ML estimates.

Nb3Au2 deposited on InGaP2 (001) by ML-r2SCAN => interfacial energy per unit area (γ_int) -0.1 J/m^2
MoRh3 on O-terminated diamond(001) by ML-r2SCAN => interfacial energy per unit area (γ_int) -0.3 J/m^2
YPd3 on BeTe(001) by ML-r2SCAN => interfacial energy per unit area (γ_int) 0.1 J/m^2
ScPd2Ga on Si(111) by ML-r2SCAN => interfacial energy per unit area (γ_int) 0.2 J/m^2
SrVO3 deposited on AlP (110) by ML-r2SCAN => interfacial energy per unit area (γ_int) -1.8 J/m^2
Sm deposited on InAs (001) by ML-r2SCAN => interfacial energy per unit area (γ_int) -3.4 J/m^2
V2AlC on GaAs(110) by ML-r2SCAN => interfacial energy per unit area (γ_int) 0.8 J/m^2
TiB2 deposited on 3C-SiC (001) by ML-r2SCAN => interfacial energy per unit area (γ_int) 2.7 J/m^2
Zr3Ir deposited on InAs (001) by ML-r2SCAN => interfacial energy per unit area (γ_int) -0.6 J/m^2
La3Se4 deposited on 6H-SiC (000-1) by ML-r2SCAN => interfacial energy per unit area (γ_int) 2.1 J/m^2
NbPd3 on AlGaAs2(001) by ML-r2SCAN => interfacial energy per unit area (γ_int) 0.6 J/m^2
YAu deposited on ZnSe (110) by ML-r2SCAN => interfacial energy per unit area (γ_int) -1.1 J/m^2
PtSn4 deposited on Si (111), with interfacial Li by ML-r2SCAN => interfacial energy per unit area (γ_int) 0.4 J/m^2
Ni3B on BeTe(110) by ML-r2SCAN => interfacial energy per unit area (γ_int) 1.4 J/m^2
Cr deposited on 4H-SiC (0001) by ML-r2SCAN => interfacial energy per unit area (γ_int) 2.3 J/m^2
LaZn4 deposited on BeTe (001) by ML-r2SCAN => interfacial energy per unit area (γ_int) -0.4 J/m^2